Estimates for ideal, clean interfaces

ML-r2SCAN+rVV10 predicts that I4/mcm Pt3Ge(101) on Fm-3m BaO(100) (remark: this method failed a lab check: work of separation) has a work of separation W_sep of 1.2 J m⁻².
ML-r2SCAN+rVV10 gives the TaSi2 (0001)/LiOH (001) interface (remark: this method failed a lab check: work of separation) a work of separation W_sep of 0.6 J m⁻².
ML-r2SCAN+rVV10 gives Pb (111) bonded to Pd-terminated delafossite-structured PdCoO2 (0001) (remark: this method has passed no lab check, and failed one on pairs that react) a work of separation W_sep of 3.3 J m⁻².
ML-r2SCAN+rVV10 gives Cr (110) bonded to rutile-structured ZnF2 (110) (remark: this method failed a lab check: a work of adhesion's change between two substrates) a work of separation W_sep of 1.2 J m⁻².
ML-r2SCAN+rVV10 gives Hf (0001) bonded to rhombohedral perovskite-structured LaAlO3 (10−10) (remark: this method failed a lab check: a work of adhesion's change between two substrates) a work of separation W_sep of 2.4 J m⁻².
ML-r2SCAN+rVV10 gives the Pd (100)/CoSi2 (111) interface a work of separation W_sep of 4.1 J m⁻².
ML-r2SCAN+rVV10 gives the TaNi2 (112)/hexagonal La (0001) interface a work of separation W_sep of 3.5 J m⁻².
ML-r2SCAN+rVV10 predicts that P6/mmm SrPd5(0001) on Fm-3m YB12(111) has a work of separation W_sep of 4.6 J m⁻².
ML-r2SCAN+rVV10 predicts that the YNi2 (110)/SmRh (100) interface has a work of separation W_sep of 4 J m⁻².
ML-r2SCAN+rVV10 gives the CdAs2O6 (10-10)/SrO2 (001) interface a work of separation W_sep of 0.9 J m⁻².
ML-r2SCAN+rVV10 predicts that the SrGa4 (112)/GaSb (100) interface (remark: this method failed a lab check: work of separation) has a work of separation W_sep of 1.2 J m⁻².
ML-r2SCAN+rVV10 predicts that the ThN (111)/VP (10-10) interface has a work of separation W_sep of 2.9 J m⁻².
ML-r2SCAN+rVV10 predicts that the ScSb (100)/SrPd2 (100) interface has a work of separation W_sep of 1.8 J m⁻².
ML-r2SCAN+rVV10 predicts that the YCo5 (10-10)/ErMg (100) interface has a work of separation W_sep of 3.8 J m⁻².
ML-r2SCAN+rVV10 predicts that the Pt2Ge3 (100)/Mo3Ge (111) interface has a work of separation W_sep of 4.1 J m⁻².
ML-r2SCAN+rVV10 predicts that the PdHg (101)/IrSi (010) interface has a work of separation W_sep of 2.6 J m⁻².